# Learned estimates of DFT results

Formula & Symmetry & Theory & Predicted E_g [eV] \\
\hline
monoclinic Ba3 Np1 O9 Pu2 & C2/m & ML-hybrid DFT (HSE06) & 2.46 \\
tetragonal Be1 Mn2 Sb2 & P42/nmc & ML-hybrid DFT (HSE06) & 0.49 \\
CsIn5S8 & C2/m & ML-DD-RSH-CAM with spin-orbit coupling & 2.78 \\
triclinic Al8 Ga1 O28 V7 & P1 & ML-hybrid DFT (HSE06) & 2.32 \\